Within ML-r2SCAN, Nb2Ta2Ir in I4/mmm is found to have an absorptive part ε$_{2}$ of the complex permittivity for 633 nm light of 30.9. Within ML-r2SCAN, the erbium iron nitride ErFeN$_{2}$ in P4/nmm is found to have an absorptive part ε$_{2}$ of the complex permittivity for 633 nm light of 8.8. Within ML-r2SCAN, HfV$_{4}$Fe intermetallic in F$\bar{4}$3m is found to have an absorptive part ε$_{2}$ of the complex permittivity for 633 nm light of 35.3. Hf$_{3}$Cu$_{2}$Al$_{7}$ intermetallic in R$\bar{3}$m was studied in ML-r2SCAN, where its absorptive part ε$_{2}$ of the complex permittivity for 633 nm light equals 30.0.